Rough figures, taken from calculations and perturbed at random

{"compound": "Hf0.5Zr0.5O2 in hafnia's polar orthorhombic form, with Hf and Zr in alternate (001) planes", "system": "Ta on Hf's site next to a vacancy of O", "method": "approximate HSE06", "transition level for +1/0 relative to the VBM [eV]": 4.34}
{"compound": "wurtzite GaN", "system": "S_N-V_N pair", "method": "approximate HSE06", "defect-pair binding energy for S_N(+1) + v_N(0) → S_N–v_N(+1) [eV]": 0.65}
{"compound": "m-HfO2", "system": "Cu at an interstitial site adjacent to C substituting for O", "method": "approximate HSE06", "remark": "C_O–Cu_i(+7) may not be converged; C_O–Cu_i(+5) may not be converged; a level of C_O–Cu_i may be missing", "+7/+5 level, VBM-referenced [eV]": 1.66}
{"compound": "α-Al2O3", "system": "Cl_O-La_Al complex", "method": "approximate HSE06", "binding energy at E_F = the valence band's top [eV]": -0.36}